Rough figures, taken from calculations and perturbed at random.

The conduction band offset E$_c$(second layer) − E$_c$(first layer) for In0.1875Ga0.8125As0.9375P0.0625/In0.9375Al0.0625As on InP(001), according to approximate HSE06 + spin-orbit coupling, is -0.11 eV.
Applied to Mn in Co at 400 K, approximate r2SCAN gives the grain boundary segregation free energy as -0.4 eV.
With the approximate HSE06 functional, the pairing energy (energy released on pairing) for neutral pair from neutral constituents for Si$_{\mathrm{La}}$-Zr$_{\mathrm{La}}$ in A-lanthanum oxide (remark: the host may rearrange around Si_La–Zr_La(0); a level of Zr_La(0) may be missing) works out to 1.72 eV.
Next is Ga$_{\mathrm{As}}$-Zn$_{\mathrm{Ga}}$ in ZB gallium arsenide, where approximate HSE06 puts the pairing energy (energy released on pairing) for (Ga$_{\mathrm{As}}$-Zn$_{\mathrm{Ga}}$)$^{×}$ formed from Ga$_{\mathrm{As}}^{•}$ + Zn$_{\mathrm{Ga}}$′ at 1.01 eV.
Approximate HSE06 puts the pairing energy (energy released on pairing) for neutral pair from neutral constituents for O$_{\mathrm{F}}$-O$_{\mathrm{F}}$ in fluorite calcium fluoride at 1.2 eV.
For the As-doped a-Ti$_{0.50}$Si$_{0.50}$/Si contact (sample 14, dopant on Si site 1 in plane 4, with 4 Si neighbors), the approximate r2SCAN (VASP, relaxed, k points: 4) dopant segregation energy referenced to the bulk is -0.43 eV.
Turning to O$_{\mathrm{P}}$-Si$_{\mathrm{In}}$ in cubic indium phosphide (F$\bar{4}$3m), the approximate r2SCAN metastable (+1/+2) defect level above the top of the valence band amounts to about 0.86 eV.
Question: For O-vacancy-assisted migration of O-site S in θ-alumina (C2/m, charge state 0) (remark: At the highest saddle the closed shell isn't the lowest electronic state), what is the migration energy barrier along the [0 1 0] direction in approximate r2SCAN? Answer: 4.4 eV.
